Bi2CrVO6 (space group R3, #146) | ML-PBEsol+U | electronic permittivity: 8